ZnCrO3 in Pnma | ML-r²SCAN+U+rVV10 | bulk modulus B$_{0}$: 229 GPa
Li2CaF4 in I422 | ML-r²SCAN+rVV10 | bulk modulus B$_{0}$: 70 GPa
calcium zinc silicide (Ca$_{2}$ZnSi$_{2}$) in C2/m | ML-r2SCAN meta-GGA | bulk modulus B$_{0}$: 59 GPa
calcium platinum aluminum boride (Ca$_{2}$Pt$_{6}$AlB) in R$\bar{3}$m | ML-r2SCAN meta-GGA | bulk modulus B$_{0}$: 148 GPa
Mg2Zn10Ir9Rh3 in R3m | ML-r2SCAN meta-GGA | bulk modulus B$_{0}$: 209 GPa
Zn$_{4}$Cd$_{5}$SnP$_{2}$Se$_{8}$ in C2/m | ML-r2SCAN meta-GGA | bulk modulus B$_{0}$: 56 GPa
Pb$_{4}$Sb$_{2}$S$_{7}$ in R$\bar{3}$m | ML-r²SCAN+rVV10 | bulk modulus B$_{0}$: 42.0 GPa
yttrium palladium gold antimonide (Y$_{2}$Pd$_{4}$AuSb$_{3}$) in P$\bar{4}$m2 | ML-r2SCAN meta-GGA | bulk modulus B$_{0}$: 110 GPa
HfTi2O6 in C2/m | ML-r²SCAN+rVV10 | bulk modulus B$_{0}$: 182 GPa
Al-Mg-Fe compound Al$_{3}$MgFe in C2/m | ML-r2SCAN meta-GGA | bulk modulus B$_{0}$: 82 GPa
francium copper manganese fluoride (FrCuMnF$_{6}$) in P$\bar{1}$ | ML-r²SCAN+U | bulk modulus B$_{0}$: 41.2 GPa
calcium lead sulfide (Ca$_{3}$PbS$_{4}$) in I$\bar{4}$3m | ML-r2SCAN meta-GGA | bulk modulus B$_{0}$: 58 GPa